Estimated by a model fitted to DFT

formula & space group & case & method & result \\
\hline
rock-salt MgO & - & substitutional Sr on the Mg site adjacent to substitutional F on the O site & estimated hybrid DFT (HSE06) & binding energy for $\mathrm{F_{O}}^{+1}$ + $\mathrm{Sr_{Mg}}^{0}$ + e⁻ -> ($\mathrm{F_{O}}$–$\mathrm{Sr_{Mg}}$)$^{0}$ (positive = bound) 0.44 eV \\
ZnGaInO$_4$ & P2/m & vanadium interstitial defect adjacent to substitutional As on the Zn site, chemically ordered alloy & surrogate hybrid DFT (HSE06) & binding energy for neutral pair from neutral constituents (positive = bound) 1.01 eV \\
bixbyite In2O3 & Ia-3 & Ga on In's site next to Si on O's site & ML-predicted hybrid DFT (HSE06) & binding energy for $\mathrm{Ga_{In}}^{0}$ + $\mathrm{Si_{O}}^{+2}$ -> ($\mathrm{Ga_{In}}$–$\mathrm{Si_{O}}$)$^{+2}$ (positive = bound) 1.38 eV \\
w-AlN & - & substitutional B on the Al site adjacent to substitutional As on the Al site & ML-hybrid DFT (HSE06) & binding energy for $\mathrm{As_{Al}}^{-2}$ + $\mathrm{B_{Al}}^{0}$ -> ($\mathrm{As_{Al}}$–$\mathrm{B_{Al}}$)$^{-2}$ (positive = bound) 0.77 eV \\
zinc-blende InP & F-43m & Ag on In's site next to Cd on In's site & ML-predicted hybrid DFT (HSE06) & binding energy for neutral pair from neutral constituents (positive = bound) 0.28 eV \\
ZrHfO$_4$ & Pc & substitutional Sr on the Zr site adjacent to substitutional Na on the Hf site, chemically ordered alloy & ML-estimated hybrid DFT (HSE06) & binding energy for E$_F$ = E$_v$ + E$_g$/2 (positive = bound) -0.73 eV \\
hafnon (HfSiO$_4$) & - & substitutional C on the O site adjacent to substitutional Be on the Hf site & ML-estimated hybrid DFT (HSE06) & binding energy for $\mathrm{Be_{Hf}}^{-2}$ + $\mathrm{C_{O}}^{0}$ -> ($\mathrm{Be_{Hf}}$–$\mathrm{C_{O}}$)$^{-2}$ (positive = bound) 0.81 eV \\
diamond cubic Si & Fd-3m & interstitial F next to interstitial Fe & estimated hybrid DFT (HSE06) & binding energy for $\mathrm{F_{i}}^{-1}$ + $\mathrm{Fe_{i}}^{+1}$ -> ($\mathrm{F_{i}}$–$\mathrm{Fe_{i}}$)$^{0}$ (positive = bound) 1 eV \\
beta-Ga$_2$O$_3$ & C2/m & N interstitial defect adjacent to substitutional Mo on the Ga site & surrogate hybrid DFT (HSE06) & binding energy for $\mathrm{Mo_{Ga}}^{+2}$ + $\mathrm{N_{i}}^{+2}$ -> ($\mathrm{Mo_{Ga}}$–$\mathrm{N_{i}}$)$^{+4}$ (positive = bound) -1.24 eV \\
h-BN & P6$_3$/mmc & substitutional Mg on the B site adjacent to substitutional As on the N site & surrogate hybrid DFT (HSE06) & binding energy for $\mathrm{As_{N}}^{+1}$ + $\mathrm{Mg_{B}}^{+1}$ -> ($\mathrm{As_{N}}$–$\mathrm{Mg_{B}}$)$^{+2}$ (positive = bound) 3.12 eV \\
alpha-GaN & - & F interstitial defect adjacent to substitutional C on the Ga site & ML-estimated hybrid DFT (HSE06) & binding energy for $\mathrm{C_{Ga}}^{+1}$ + $\mathrm{F_{i}}^{+1}$ -> ($\mathrm{C_{Ga}}$–$\mathrm{F_{i}}$)$^{+2}$ (positive = bound) 1.43 eV \\
2H-MoS2 & P63/mmc & O on S's site next to interstitial Mn & surrogate hybrid DFT (HSE06) & binding energy for $\mathrm{O_{S}}^{0}$ + $\mathrm{Mn_{i}}^{0}$ -> ($\mathrm{O_{S}}$–$\mathrm{Mn_{i}}$)$^{0}$ (positive = bound) 0.17 eV \\
m-ZrO$_2$ & - & O self-interstitial adjacent to substitutional Al on the Zr site & estimated hybrid DFT (HSE06) & binding energy for neutral pair from neutral constituents (positive = bound) 1.16 eV \\
monoclinic HfO$_2$ & - & N interstitial defect adjacent to an O vacancy & ML-estimated hybrid DFT (HSE06) & binding energy for $\mathrm{V_{O}}^{+2}$ + $\mathrm{N_{i}}^{+3}$ -> ($\mathrm{V_{O}}$–$\mathrm{N_{i}}$)$^{+5}$ (positive = bound) -0.52 eV \\
rutile SnO2 & P42/mnm & Se on O's site next to interstitial C & estimated hybrid DFT (HSE06) & binding energy for $\mathrm{Se_{O}}^{0}$ + $\mathrm{C_{i}}^{+4}$ -> ($\mathrm{Se_{O}}$–$\mathrm{C_{i}}$)$^{+4}$ (positive = bound) 0.37 eV \\
4H-SiC & P6$_3$mc & substitutional Te on the C site adjacent to substitutional F on the C site & estimated hybrid DFT (HSE06) & binding energy for neutral pair from neutral constituents (positive = bound) 1.87 eV \\
rutile GeO2 & P42/mnm & Ag on Ge's site next to F on O's site & ML-predicted hybrid DFT (HSE06) & binding energy for $\mathrm{Ag_{Ge}}^{-1}$ + $\mathrm{F_{O}}^{+1}$ -> ($\mathrm{Ag_{Ge}}$–$\mathrm{F_{O}}$)$^{0}$ (positive = bound) 1.22 eV \\
zinc-blende SiGe & - & O interstitial defect adjacent to a Ni interstitial defect, chemically ordered alloy & surrogate hybrid DFT (HSE06) & binding energy for $\mathrm{Ni_{i}}^{0}$ + $\mathrm{O_{i}}^{0}$ -> ($\mathrm{Ni_{i}}$–$\mathrm{O_{i}}$)$^{0}$ (positive = bound) 0.37 eV \\
zinc-blende GaAs & F-43m & In on Ga's site next to Ta on Ga's site & ML-predicted hybrid DFT (HSE06) & binding energy for $\mathrm{In_{Ga}}^{0}$ + $\mathrm{Ta_{Ga}}^{0}$ -> ($\mathrm{In_{Ga}}$–$\mathrm{Ta_{Ga}}$)$^{0}$ (positive = bound) 0.06 eV \\
β-Si$_3$N$_4$ & - & substitutional O on the N site adjacent to substitutional Ba on the Si site & surrogate hybrid DFT (HSE06) & binding energy for $\mathrm{Ba_{Si}}^{-2}$ + $\mathrm{O_{N}}^{-1}$ -> ($\mathrm{Ba_{Si}}$–$\mathrm{O_{N}}$)$^{-3}$ (positive = bound) 0.39 eV \\
B4 ZnO & - & substitutional P on the Zn site adjacent to substitutional Na on the Zn site & ML-predicted hybrid DFT (HSE06) & binding energy for $\mathrm{Na_{Zn}}^{-1}$ + $\mathrm{P_{Zn}}^{+3}$ -> ($\mathrm{Na_{Zn}}$–$\mathrm{P_{Zn}}$)$^{+2}$ (positive = bound) 1.58 eV \\
corundum (Al$_2$O$_3$) & - & substitutional Cd on the Al site adjacent to substitutional C on the O site & ML-hybrid DFT (HSE06) & binding energy for E$_F$ = E$_v$ + E$_g$/2 (positive = bound) 0.12 eV \\
cubic Sc2O3 & Ia-3 & C on Sc's site next to Zn on Sc's site & ML-predicted hybrid DFT (HSE06) & binding energy for $\mathrm{C_{Sc}}^{-4}$ + $\mathrm{Zn_{Sc}}^{-1}$ -> ($\mathrm{C_{Sc}}$–$\mathrm{Zn_{Sc}}$)$^{-5}$ (positive = bound) -0.03 eV \\
α-quartz SiO2 & P3221 & Zn on Si's site next to interstitial C & ML-estimated hybrid DFT (HSE06) & binding energy for $\mathrm{Zn_{Si}}^{-2}$ + $\mathrm{C_{i}}^{-2}$ -> ($\mathrm{Zn_{Si}}$–$\mathrm{C_{i}}$)$^{-4}$ (positive = bound) -1.88 eV \\
C & Fd-3m & Al on C's site next to interstitial O & ML-estimated hybrid DFT (HSE06) & binding energy for $\mathrm{Al_{C}}^{-1}$ + $\mathrm{O_{i}}^{-2}$ -> ($\mathrm{Al_{C}}$–$\mathrm{O_{i}}$)$^{-3}$ (positive = bound) 0.01 eV \\
zinc-blende ZnS & F-43m & Be on Zn's site next to interstitial F & ML-hybrid DFT (HSE06) & binding energy for $\mathrm{Be_{Zn}}^{0}$ + $\mathrm{F_{i}}^{+1}$ -> ($\mathrm{Be_{Zn}}$–$\mathrm{F_{i}}$)$^{+1}$ (positive = bound) 0.57 eV \\